Machine-learning estimates, not calculations

cubic NdMg2(100)/cubic CdSe(100) / ML-estimated r2SCAN+rVV10 (remark: this method failed a lab check: work of separation) / work of separation 2.22 J/m²
orthorhombic Ba2In2O5(100)/orthorhombic SiSe2(110) / ML-estimated r2SCAN+rVV10 / work of separation 0.52 J/m²
P63/mmc Nb4AlC3(0001) on Fm-3m TiN(100) / ML-estimated r2SCAN+rVV10 / work of separation 2.63 J/m²
cubic Cu(110)/hexagonal Be(0001) / ML-estimated r2SCAN+rVV10 / work of separation 3.15 J/m²
cubic Li(111)/rhombohedral KLaS2(10-14) / ML-estimated r2SCAN+rVV10 (remark: this method failed a lab check: work of separation) / work of separation 0.62 J/m²
CuPd(110) bonded to Ti-terminated TiB2(0001) / ML-estimated r2SCAN+rVV10 (remark: this method has passed no lab check, and failed one on pairs that react) / work of separation 4.93 J/m²
P63/m Nb3S4(10-10) on P63/mmc Hf(0001) / ML-estimated r2SCAN+rVV10 / work of separation 2.67 J/m²
Pm-3m VRh3(100) on Immm LiC(011) / ML-estimated r2SCAN+rVV10 (remark: this method failed a lab check: work of separation) / work of separation 2.03 J/m²